Machine-learning estimates for possibly hypothetical materials:

Crystal	Space group	Functional	Result
ZnCo₃MnFe₆GeO₁₆	Cm, No. 8	ML-r2SCAN+U	hole effective mass m_h* 5 m_e
Pd(111) on HfO2(210) (polar orthorhombic hafnia structure)	-	ML-r2SCAN+rVV10 with HSE06 band edges	electron injection barrier 3.4 eV